Machine-learning estimates, not calculations

film of orthorhombic Rh2O3(010) on γ-Sr2GeSe4(010) by surrogate r²SCAN+rVV10 => ideal work of separation (W_sep) 1.1 J/m2
film of rhombohedral CrI3(0001) on cubic C(111) by surrogate r²SCAN+rVV10 => ideal work of separation (W_sep) 0.8 J/m2
film of B2 TbMg(100) on cubic NiMnSb(100) by surrogate r²SCAN+rVV10 => ideal work of separation (W_sep) 3.2 J/m2
film of hexagonal InN(11-20) on orthorhombic BaGeO3(001) by surrogate r²SCAN+rVV10 => ideal work of separation (W_sep) 0.8 J/m2